Estimated by a model fitted to DFT

{"formula": "P-31m Ta2N(10-10) on Fm-3m SrO(100)", "xc": "ML-estimated r2SCAN+rVV10", "remark": "this method failed a lab check: work of separation", "work of interfacial separation [J/m2]": 2.79}
{"formula": "D03 triiron silicide (100)/orthorhombic copper monotelluride (001) interface", "xc": "ML-estimated r2SCAN+rVV10", "work of interfacial separation [J/m2]": 1.79}
{"formula": "Fm-3m DyH2(110) on Pnma MoGe2(001)", "xc": "ML-estimated r2SCAN+rVV10", "work of interfacial separation [J/m2]": 2.12}
{"formula": "aluminum (001)/magnesium gallate (001) (spinel structure)", "xc": "ML-estimated r2SCAN+rVV10", "remark": "this method failed a lab check: a work of adhesion's change between two substrates", "work of separation (WoS) [J/m2]": 0.68}
{"formula": "tetragonal tungsten monoboride (001)/matlockite-type barium hydride bromide (001) interface", "xc": "ML-estimated r2SCAN+rVV10", "remark": "this method failed a lab check: work of separation", "work of interfacial separation [J/m2]": 0.61}
{"formula": "NiAs-type rhodium monotelluride (101̄0)/tetragonal Sr₂ZnN₂ (001) interface", "xc": "ML-estimated r2SCAN+rVV10", "remark": "this method failed a lab check: work of separation", "work of interfacial separation [J/m2]": 0.61}
{"formula": "trigonal discandium carbide (0001)/cubic yttrium phosphide (100) interface", "xc": "ML-estimated r2SCAN+rVV10", "work of interfacial separation [J/m2]": 1.91}
{"formula": "Ru(0001) on Ti-ended Ti2AlC(0001) (211 MAX structure)", "xc": "ML-estimated r2SCAN+rVV10", "remark": "this method has passed no lab check, and failed one on pairs that react", "work of separation (WoS) [J/m2]": 5.64}